Rough figures, taken from calculations and perturbed at random

Within approximate HSE, a P-on-C substitution neighboring a B-on-C substitution in 4H-carborundum is found to have a binding energy for B$_\text{C}$[1-] + P$_\text{C}$[1+] → (B$_\text{C}$–P$_\text{C}$)[0] (isolated defects minus complex) of 0.18 eV.
Mg on Ga's site next to Zn on Ga's site in wurtzite GaN (P63mc) was studied in approximate HSE, where its (1-/2-) thermodynamic transition level above the valence band edge equals 0.54 eV.
Within approximate HSE, Al on Hf's site next to N on O's site in monoclinic HfO2 (P21/c) (remark: Al_Hf–N_O(+4) has rearranged away from the named sites) is found to have a (4+/3+) thermodynamic transition level above the valence band edge of 0.72 eV.
Within approximate HSE, an O interstitial neighboring a F-on-O substitution in ordered Hf$_{0.5}$Zr$_{0.5}$O$_2$ (Pc) (long-range-ordered alloy) (remark: F_O–O_i(-1) has rearranged away from the named sites; the host may rearrange around F_O–O_i(-3)) is found to have a (1-/3-) thermodynamic transition level above the valence band edge of 5.31 eV.